Estimates for ideal, clean interfaces

cubic germanium(100)/rhombohedral Ca₂AsI(10-14) by ML-r2SCAN+rVV10 => work of separation (WoS) 1 J/m^2
CrB-type nickel monoboride (111)/rhombohedral antimony(0001) by ML-r2SCAN+rVV10 => work of separation (WoS) 1 J/m^2